# Predictions of a model fitted to DFT for real and hypothetical materials (not calculations)

Ta4N (111) surface (space group Pm-3m); ML-r2SCAN meta-GGA; work function 4.68 eV